Estimated by a model fitted to DFT

Pt(111)/NbSb₂(101̄) stack by surrogate r2SCAN+rVV10 => work of separation 2.39 J/m²
SrSe(100)/CsCuO(100) stack by surrogate r2SCAN+rVV10 => work of separation 0.56 J/m²